Estimated by a model fitted to DFT

Within estimated r2SCAN+rVV10, monoclinic Ni3Sn4(100)/cubic HoTl(100) is found to have a work of separation (WoS) of 3.31 J/m².
Within estimated r2SCAN+rVV10, cubic Li2Se(111)/hexagonal ZnS(10-10) is found to have a work of separation (WoS) of 0.45 J/m².
hexagonal ZrB2(10-11)/cubic CsBr(110) was studied in estimated r2SCAN+rVV10 (remark: this method failed a lab check: work of separation), where its work of separation (WoS) equals 0.73 J/m².
Within estimated r2SCAN+rVV10, trigonal Ti2O(01-11)/tetragonal Mo3B2(110) is found to have a work of separation (WoS) of 4.48 J/m².
tetragonal TiSb2(110)/cubic Co2MnAl(110) was studied in estimated r2SCAN+rVV10, where its work of separation (WoS) equals 2.6 J/m².
Within estimated r2SCAN+rVV10, rhombohedral PtCoO2(0001)/hexagonal YCu5(0001) is found to have a work of separation (WoS) of 5.98 J/m².
orthorhombic YAlO3(100)/monoclinic LiTa3O8(110) was studied in estimated r2SCAN+rVV10, where its work of separation (WoS) equals 1.01 J/m².
Within estimated r2SCAN+rVV10, Fm-3m Xe(110) on I-42d AgInSe2(110) is found to have a work of separation (WoS) of 0.22 J/m².